Estimates from a network trained on simulations for known or invented materials (not simulated directly).

Crystal & Space group & Case & Functional & Remark & Result \\
\hline
HfO2 with an Au3V metal gate & - & - & ML-r2SCAN & a learned potential made the glass & work of adhesion Wad for rigid separation 1.26 J/m2 \\
VPt contact on ZnO(0001) & - & - & ML-r²SCAN with HSE06 band edges & this method failed a lab check & barrier height ΦBn -0.67 eV \\
Co9Ca4O17 & P-1 & - & ML-r²SCAN+U & - & average electron effective mass 5.5 mₑ \\
PtCoAsO6 & P-31c & - & ML-r2SCAN & - & elastic shear modulus 83 GPa \\
Pa2SrRb2Se7 & I4/mmm & - & ML-r²SCAN+rVV10 & - & average electron effective mass 8.1 mₑ \\
Ga2GeTe & P-4m2 & - & ML-r2SCAN & - & ε_elec from r2SCAN 14.4 \\
WCoSrClF9 & C2 & - & ML-r²SCAN+U & - & predicted VBM–CBM gap 2.74 eV \\
NpBi2Tl2S6 & C2/m & - & ML-r²SCAN+rVV10 & - & predicted VBM–CBM gap 1.19 eV \\
Fe(110) on NiSi(111) (MnP type) & - & - & ML-r²SCAN+rVV10 & this method failed a lab check & interfacial work of separation 3.98 J/m2 \\
GaAsP (P content 56.25%)/In0.6875Ga0.3125As0.375P0.625 heterojunction, coherently strained to (001)-oriented In0.25Ga0.75As & - & - & ML-HSE06 + spin-orbit coupling & this method failed a lab check & CBO (second layer relative to the first layer) -0.36 eV \\
Th2Pd8Se & P6_3/mcm & - & ML-r2SCAN & - & formation energy per atom -0.78 eV per atom \\
Au(111) on Y2SiO5(001) (X2 oxyorthosilicate type) & - & - & ML-r²SCAN+rVV10 & this method failed a lab check & interfacial work of separation 0.77 J/m2 \\
(100) TcRb2Br4F2 surface & C2/m & - & ML-r²SCAN+rVV10 & - & surface energy σ 0.17 J/m2 \\
Ag2MgC2O6 & R-3 & - & ML-r2SCAN & - & average electron effective mass 0.59 mₑ \\
ZrSe3 & P21/m & F on Se's site, in the growth that favours it most & ML-r²SCAN+rVV10 with HSE06 band edges & further charges may be stable & energy of defect formation with the Fermi level at the gap centre 1.19 eV \\
V10Rb7Br22Cl7 & P2_1/c & - & ML-r²SCAN+U+rVV10 and HSE06 & - & electronic contribution to the dielectric constant 3.24 \\
(131) Nb2Cu3Ti surface & Cmmm & - & ML-PBEsol & - & surface energy σ 2.16 J/m2 \\
SnIrRuHf & I-4m2 & - & ML-r2SCAN & - & elastic shear modulus 103 GPa \\
(001) PdBaAs2O7 surface & P-1 & - & ML-r2SCAN & - & surface energy σ 0.40 J/m2 \\
amorphous Se63In17Sn13Al7 oxide & - & - & ML-r²SCAN+rVV10 & a learned potential made the glass & per-atom formation energy -1.44 eV per atom \\
Pt7Se2 & P21/c & - & ML-r2SCAN & - & elastic shear modulus 40.8 GPa \\
Ti3Au4La2Si & P31m & - & ML-r2SCAN & - & K0 103 GPa \\
amorphous Co85La10Mo5 & - & - & ML-r2SCAN & a learned potential made the glass & volumetric mass density 8.38 g/cm3 \\
bilayer Ta2ZnS6 & - & - & ML-r²SCAN+rVV10 & this method failed a lab check & work of adhesion 0.306 J/m2 \\